{"compound": "KHg2AlTe4", "space_group": "P3121", "system": "K migration by the vacancy mechanism, charge: 1, path: the easiest", "method": "ML-r2SCAN on a learned potential's paths", "migration barrier Em [eV]": 0.82}
{"compound": "Fe2NiBiO7", "space_group": "No. 15", "system": "v_Fe migration, ion charge: 2, path: the easiest", "method": "ML-HSE06 on a learned potential's paths", "migration barrier Em [eV]": 1.61}
{"compound": "magnesium selenide (MgSe)", "space_group": "No. 225", "system": "v_Se migration, ion charge: -2, path: the easiest", "method": "ML-r2SCAN on a learned potential's paths", "migration barrier Em [eV]": 1.52}
{"compound": "SrSCl", "space_group": "P42mc", "system": "S migration by the vacancy mechanism, charge: 2, path: the easiest", "method": "ML-HSE06 on a learned potential's paths", "migration barrier Em [eV]": 0.60}
{"compound": "K2PdSi5S12", "space_group": "No. 125", "system": "v_S migration, ion charge: -2, path: the easiest", "method": "ML-r2SCAN+rVV10 on a learned potential's paths", "migration barrier Em [eV]": 0.87}
{"compound": "Cs2SiSe3", "space_group": "No. 12", "system": "v_Se migration, ion charge: -2, path: the easiest", "method": "ML-HSE06 on a learned potential's paths", "migration barrier Em [eV]": 0.60}
{"compound": "NiSc3S6", "space_group": "No. 146", "system": "S_i migration, path: the easiest", "method": "ML-r2SCAN on a learned potential's paths", "migration barrier Em [eV]": 0.60}
{"compound": "LiNdW2O8", "space_group": "No. 82", "system": "v_O migration, ion charge: -2, path: the easiest", "method": "ML-r2SCAN on a learned potential's paths", "migration barrier Em [eV]": 0.73}
{"compound": "K2SiS4", "space_group": "P-1", "system": "Si migration by the vacancy mechanism, charge: 2, path: the easiest", "method": "ML-r2SCAN on a learned potential's paths", "migration barrier Em [eV]": 1.02}
{"compound": "Ca2Ni7AlP3", "space_group": "I-4m2", "system": "Ca migration by the interstitial mechanism, path: the easiest", "method": "ML-r2SCAN on a learned potential's paths", "migration barrier Em [eV]": 0.65}
{"compound": "zinc-blende magnesium monosulfide", "system": "v_Mg migration, ion charge: 2, path: the easiest", "method": "ML-r2SCAN on a learned potential's paths", "migration barrier Em [eV]": 0.84}
{"compound": "MnAg2Au", "space_group": "I4/mmm", "system": "Au migration by the vacancy mechanism, path: the easiest", "method": "ML-r2SCAN on a learned potential's paths", "migration barrier Em [eV]": 1.14}
{"compound": "CaMnPtGe2", "space_group": "No. 119", "system": "v_Ca migration, path: the easiest", "method": "ML-r2SCAN on a learned potential's paths", "migration barrier Em [eV]": 2.50}
{"compound": "Ga4As3N", "space_group": "No. 215", "system": "v_Ga migration, ion charge: 3, path: the easiest", "method": "ML-r2SCAN on a learned potential's paths", "migration barrier Em [eV]": 1.56}
{"compound": "MgGa2GeP4", "space_group": "No. 121", "system": "v_Ga migration, ion charge: 3, path: the easiest", "method": "ML-r2SCAN+rVV10 on a learned potential's paths", "migration barrier Em [eV]": 1.64}
{"compound": "TiC", "space_group": "Fm-3m", "system": "C migration by the vacancy mechanism, path: the easiest", "method": "ML-r2SCAN on a learned potential's paths", "migration barrier Em [eV]": 4.39}
{"compound": "Sn2VO4", "space_group": "No. 141", "system": "O_i migration, ion charge: -2, path: the easiest", "method": "ML-r2SCAN+U on a learned potential's paths", "migration barrier Em [eV]": 0.55}
{"compound": "K2MgBeP2", "space_group": "No. 72", "system": "v_Be migration, ion charge: 3, path: the easiest", "method": "ML-HSE06 on a learned potential's paths", "migration barrier Em [eV]": 1.39}
{"compound": "NaLiTe", "space_group": "P4/nmm", "system": "Li migration by the vacancy mechanism, charge: 1, path: the easiest", "method": "ML-r2SCAN+rVV10 on a learned potential's paths", "migration barrier Em [eV]": 0.56}
{"compound": "NaRa4Sb3O12", "space_group": "No. 229", "system": "O_i migration, ion charge: 1, path: the easiest", "method": "ML-HSE06 on a learned potential's paths", "migration barrier Em [eV]": 0.85}
{"compound": "Ag3NbSe4", "space_group": "No. 215", "system": "Nb_i migration, ion charge: 1, path: the easiest", "method": "ML-r2SCAN on a learned potential's paths", "migration barrier Em [eV]": 1.33}
{"compound": "BaV2O6", "space_group": "C2221", "system": "Ba migration by the vacancy mechanism, charge: 2, path: the easiest", "method": "ML-r2SCAN on a learned potential's paths", "migration barrier Em [eV]": 1.68}
{"compound": "Ti3PtC", "space_group": "No. 74", "system": "C_i migration, path: the easiest", "method": "ML-r2SCAN on a learned potential's paths", "migration barrier Em [eV]": 1.36}
{"compound": "calcium metaphosphate (CaP2O6)", "space_group": "No. 12", "system": "v_Ca migration, ion charge: 2, path: the easiest", "method": "ML-r2SCAN on a learned potential's paths", "migration barrier Em [eV]": 1.58}
{"compound": "Ba2InTaO6", "space_group": "Fm-3m", "system": "Ta migration by the interstitial mechanism, charge: 1, path: the easiest", "method": "ML-HSE06 on a learned potential's paths", "migration barrier Em [eV]": 2.08}
{"compound": "Li2Ge2SbAsSe3S3", "space_group": "No. 1", "system": "Li_i migration, ion charge: 1, path: the easiest", "method": "ML-HSE06 on a learned potential's paths", "migration barrier Em [eV]": 0.37}
{"compound": "Ba2ZrO4", "space_group": "No. 55", "system": "v_Ba migration, ion charge: 2, path: the easiest", "method": "ML-HSE06 on a learned potential's paths", "migration barrier Em [eV]": 0.53}
{"compound": "Sr2SiSnMo2O9", "space_group": "No. 173", "system": "v_O migration, ion charge: -2, path: the easiest", "method": "ML-r2SCAN on a learned potential's paths", "migration barrier Em [eV]": 0.76}
{"compound": "Sr3YIrO6", "space_group": "R-3c", "system": "O migration by the vacancy mechanism, charge: -2, path: the easiest", "method": "ML-r2SCAN on a learned potential's paths", "migration barrier Em [eV]": 1.18}
{"compound": "Ca2Sn", "space_group": "Fm-3m", "system": "Sn migration by the interstitial mechanism, path: the easiest", "method": "ML-r2SCAN on a learned potential's paths", "migration barrier Em [eV]": 0.92}
{"compound": "KTiON", "space_group": "No. 24", "system": "v_O migration, ion charge: -2, path: the easiest", "method": "ML-r2SCAN on a learned potential's paths", "migration barrier Em [eV]": 1.06}
{"compound": "NbCrGaC", "space_group": "P-6m2", "system": "Ga migration by the vacancy mechanism, path: the easiest", "method": "ML-r2SCAN on a learned potential's paths", "migration barrier Em [eV]": 0.65}